# Surrogate-model predictions for real and hypothetical materials

ML-r2SCAN with HSE06 band edges predicts that YZn12 on GaAs(001) (remark: this method failed a lab check) has an electron injection barrier of 0.46 eV.

ML-r2SCAN+rVV10 predicts that Ba2 P2 Sn1 (space group P2₁/c) (temperature: 300) has a directionally averaged lattice thermal conductivity κl at room temperature for a monoisotopic composition (Peierls–Boltzmann equation, r2SCAN) of 1.95 W/(m K).

ML-r2SCAN+rVV10 with HSE06 band edges predicts that LiAlGe(110) grown on CuBSe₂(101) has a valence-band edge of LiAlGe above that of CuBSe₂ of 0.91 eV.

ML-r2SCAN+U gives the (101) surface of MgV(PO4)2 (space group C2/m) (from the bulk band edges) an ionization potential of 7.47 eV.

ML-r2SCAN+rVV10 gives Bi1 Sn1 Y1(150) surface (space group Cmcm) a work function φ of 4.17 eV.

ML-r²SCAN gives Cd2 Fe9 In2 Ni5 Sb2 (space group Pmmn) an E_f of 0.00 eV per atom.

ML-r2SCAN with HSE06's shift gives amorphous Ge38Ga35Te27 (remark: a learned potential made the glass; this method failed a lab check) a predicted optical band gap Eg from the Tauc plot of 0.67 eV.

ML-r2SCAN with HSE06 band edges gives the point defect S_Te in Mg2 Te3 Zn1 (space group Pmmn) (remark: further charges may be stable) a transition level ε(+/0) measured from the VBM of 0.01 eV.

ML-r2SCAN with HSE06 band edges predicts that Ba vacancy in Cs6K2BaTi2O9 (space group P-1) (in the growth that favours it most) (remark: further charges may be stable) has a defect formation energy at mid-gap of 0.88 eV.

ML-r²SCAN gives Cs1 K1 O6 Ta2 (space group R3) an electronic part of the relative permittivity at the r²SCAN level of 4.14.

ML-r2SCAN+rVV10 predicts that Al₀.₆₁Si₀.₃₉O₁.₀₅₁N₀.₄₂₉ glass (remark: a learned potential made the glass) has a mass per unit volume of 2.95 g/cm³.

ML-r2SCAN+rVV10 with HSE06 band edges gives monolayer antimonene on HfSiS (remark: this method failed a lab check) an electron injection barrier of 1.22 eV.

ML-r2SCAN+rVV10 gives Ba4 O1 Te3 (space group P2/c) an E_f of -2.25 eV per atom.

ML-r²SCAN predicts that FeCu2Ge2H2S7 (space group P1) has an electronic contribution to the dielectric constant of 7.51.

ML-r2SCAN+rVV10 gives C10H18F2O6Ca2 (space group P21/c) a G of 11.3 GPa.

ML-r2SCAN+rVV10 gives amorphous Ba68Hf25In7 oxide (remark: a learned potential made the glass) a Young's modulus (Y) of 51.1 GPa.

ML-r²SCAN gives H1 P1 Zn2 (space group Cmc2₁) (remark: without LO-TO splitting) an ω_max(Γ) of 1325 cm-1.

ML-r2SCAN+rVV10 predicts that Ag1 Cl1 K1 Rb1 Se1(011) surface (space group Cmc2₁) (from the bulk band edges) has an ionization potential of 3.74 eV.

ML-r²SCAN gives Ca3Ag4Al7 (space group Immm) a predicted bandgap of 0.00 eV.

ML-r2SCAN+rVV10 predicts that C₈H₁₄O₁₀S₂ (space group P2₁) has a valence-band hole effective mass of 8.8 m_e.

ML-r2SCAN+U gives Ce1 O4 U1 (space group R3̄m) a valence-band hole effective mass of 7.5 m_e.

ML-r²SCAN predicts that H4 Hf3 O4 (space group P2/c) has a predicted bandgap of 0.69 eV.

ML-r2SCAN+rVV10 gives amorphous Mg47Si9Ta44 (remark: a learned potential made the glass) a mass per unit volume of 7.87 g/cm³.

ML-GGA-PBEsol gives Co4 P1 Si7 (space group P4̄3m) a room-temperature resistivity of 11.9 μΩ-cm.

ML-HSE gives the point defect Vac_Y in Al1 Mg1 S7 Y3 (space group P6₃) (remark: further charges may be stable) a transition level ε(0/-) measured from the VBM of 0.92 eV.

ML-r²SCAN predicts that Cu2 In5 Zr4 (space group P2/m) has an E_f of -0.34 eV per atom.

ML-r²SCAN gives Pd with Sb in solid solution (900 K) a Gibbs energy of GB segregation of -0.33 eV.

ML-r2SCAN with hybrid band edges gives amorphous Si0.7Hf0.3O1.71N0.19 on monolayer WSe2 (remark: a learned potential made the glass; this method failed a lab check) a conduction-band edge of Si₀.₇Hf₀.₃O₁.₇₁N₀.₁₉ above that of WSe₂ of 1.85 eV.

ML-r2SCAN with hybrid band edges gives a film of amorphous Al₀.₈Ba₀.₂O₁.₄ on InGaAs₂ (remark: a learned potential made the glass; this method failed a lab check) a conduction-band edge of Al₀.₈Ba₀.₂O₁.₄ above that of InGaAs₂ of 3.00 eV.

ML-r²SCAN predicts that Ca1 Mg4 S5 (space group I4̄) (temperature: 300) has a directionally averaged lattice thermal conductivity κl at room temperature for a monoisotopic composition (Peierls–Boltzmann equation, r2SCAN) of 9.1 W/(m K).

ML-r²SCAN predicts that Cu6 Ga3 In1 Ru1 Sc4 (space group Amm2) has a predicted bandgap of 0.00 eV.

ML-r2SCAN+rVV10 gives Ag1 Ga1 Mg1 S1 Te2 (space group Cm) (for T = 300 K) a monoisotopic lattice thermal conductivity of 1.71 W/(m K).